Rough figures, taken from calculations and perturbed at random

When a defect pair of aluminum incorporated on the hafnium sublattice and indium incorporated on the hafnium sublattice in monoclinic HfO₂ is calculated with approximate DFT-HSE06 (remark: the host may rearrange around Al_Hf–In_Hf(0)), the binding energy Eb (neutral pair from neutral constituents, positive means attraction) is 1.6 eV.

We ran approximate DFT-HSE06 on an oxygen divacancy in baddeleyite (ZrO₂) and found that its binding energy Eb (V_O (q = +1) + V_O (q = +2) -> (V_O–V_O) (q = +3), positive means attraction) is -0.49 eV.

When a defect pair of nitrogen incorporated on the oxygen sublattice and an aluminum-site vacancy in theta-Al₂O₃ is calculated with approximate DFT-HSE06 (remark: N_O–v_Al can rearrange into a lower defect), the binding energy Eb (N_O (q = +1) + V_Al (q = 0) -> (N_O–V_Al) (q = +1), positive means attraction) is 4.21 eV.

We ran approximate DFT-HSE06 on Hf on Si's site next to N on O's site in alpha-quartz SiO2 (P3221) and found that its binding energy Eb (neutral pair from neutral constituents, positive means attraction) is -0.33 eV.

We ran approximate DFT-HSE06 on a defect pair of hafnium incorporated on the gallium sublattice and an oxygen self-interstitial in beta-Ga₂O₃ and found that its binding energy Eb (Hf_Ga (q = +1) + Oᵢ (q = 0) -> (Hf_Ga–Oᵢ) (q = +1), positive means attraction) is 0.45 eV.